ML-HSE06 gives Lu2MoO5 (No. 83) a predicted band gap of 1.38 eV.

ML-HSE06 gives CaTiSiF2 (No. 156) a predicted band gap of 0.72 eV.

ML-HSE06 predicts that HfTiSe4 (No. 12) has a predicted band gap of 0.38 eV.

ML-HSE06 gives Cr3Bi7O13Cl (No. 219) a predicted band gap of 1.63 eV.

ML-HSE06 predicts that YScAs2 (No. 166) has a predicted band gap of 0.00 eV.

ML-HSE06 gives Cu3MgV4O12 (No. 204) a predicted band gap of 0.00 eV.

ML-HSE06 predicts that Rb5NaBr6 (No. 12) has a predicted band gap of 5.44 eV.

ML-HSE06 predicts that Cs5Sr3BeIBr2O5 (No. 2) has a predicted band gap of 3.69 eV.

ML-HSE06 predicts that CaLaB2O5F (No. 51) has a predicted band gap of 6.55 eV.

ML-HSE06 gives CsTlVS3 (No. 2) a predicted band gap of 1.95 eV.

ML-HSE06 gives CrN6H18I7 (No. 12) a predicted band gap of 2.41 eV.

ML-HSE06 gives CoV2O6 (P-1) a predicted band gap of 2.78 eV.